Neural-network predictions for known or invented materials (not simulated directly)

Task: estimate the ML-r2SCAN+rVV10 result for Ge4Hf2V [#12].
Answer: largest atomic magnetic moment 1.10 μB

Q: What does ML-r2SCAN+rVV10 give for Ag2K3RbSb2 [#6]?
A: The DOS effective mass m*_DOS (holes) is 3.57 m₀.

Task: estimate the ML-r2SCAN result for Cl6Na2Ru [#14].
Answer: mean atomic volume 23.4 Å3/atom

Q: What does ML-r2SCAN give for Al2O4Pb [#12]?
A: The r²SCAN energy gap without spin-orbit interaction is 3.68 eV.

Q: What does ML-HSE06 give for In4O12Si3Tl8 [#51]?
A: The birefringence magnitude is 0.113.

Q: What does ML-r2SCAN give for Ru12V [#176]?
A: The absolute DOS spin polarization at EF is 2.3 %.

Q: What does ML-r2SCAN+U+rVV10 give for CrCo3F10 [C2/c] (at 300 K)?
A: The wavenumber below which vibrational modes carry 50% of the heat current is 68.5 1/cm.

Task: estimate the ML-r2SCAN result for PtTa4Zn2 [#71].
Answer: imaginary part of the dielectric constant due to interband transitions at 2 eV 22.7